Neither calculated nor measured, every value below is a machine-learned model's estimate of what the named method would find. Some random noise has been added.

ML-estimated HSE06 binding energy (neutral pair relative to its separate neutral parts, positive if bound) for one Hf atom adsorbed on the sheet and Be on the W sublattice on neighbouring sites in monolayer WS2: 5.4 eV.
For the neutral-pair binding energy of Ge occupying one Mo site next to an adsorbed Ag atom in monolayer MoSe2, ML-estimated HSE06 yields about 1.5 eV.
We consider one Pd atom in place of a host Ce atom in the first coordination shell of substitutional Au on the Ce site in CeO2, for which the ML-estimated HSE06 binding energy (energy released when two neutral defects form a neutral pair) is 0.0 eV.
Evaluating the neutral-state binding energy for the 1NN complex of a vacancy left by a missing In atom with a single Nb interstitial in zinc-blende InP with ML-estimated HSE06 gives about 5.0 eV.
Evaluating the neutral binding energy (referenced to the two isolated neutral defects, positive if pairing is favoured) for an extra vanadium atom between lattice sites as a nearest neighbour of one As atom in place of a host O atom in litharge-type SnO with ML-estimated HSE06 gives 0.51 eV.
Based on ML-estimated HSE06, the complex binding energy (sum of the two neutral formation energies minus that of the neutral pair) for a single Hf atom replacing Al and the S-on-O substitution in adjacent positions in the Al2O3 (C2/m) lattice is estimated at -1.0 eV.
If you need the association energy (energy released on pairing, with all species neutral) for Zr at an interstitial site paired with the Pd-on-Ga substitution at nearest-neighbour distance in zinc-blende GaSb, ML-estimated HSE06 gives 1.76 eV.
Using ML-estimated HSE06, we find that the neutral-state binding energy for a single C atom replacing O and an extra Fe atom between lattice sites on neighbouring sites in GeO2 (P3121) is 4.6 eV.
We consider monolayer MoTe2 containing the As-on-Mo substitution and Ag occupying one Te site as nearest neighbours, for which the ML-estimated HSE06 binding energy (drop in energy from two distant neutral defects to one neutral pair) is 1.38 eV.
The table lists the ML-estimated HSE06 binding energy (cost of moving the two defects far apart, all species neutral) for the O vacancy and La at a site normally held by Sn on neighbouring sites in SnO2 (P42/mnm) as about 3.3 eV.
The neutral complex binding energy that ML-estimated HSE06 assigns to a defect pair in cuprite Cu2O with interstitial Cl next to a single O vacancy is 2.3 eV.
The table lists the ML-estimated HSE06 pairing energy (isolated neutral defects minus neutral pair, positive if bound) for AlAs (F-43m) containing an interstitial Cl atom and interstitial Au as nearest neighbours as 1.3 eV.
According to ML-estimated HSE06, the pairwise binding energy for interstitial Hf captured by a vacancy on the Ga sublattice in zinc-blende GaP (remark: all defects neutral) equals 5.3 eV.
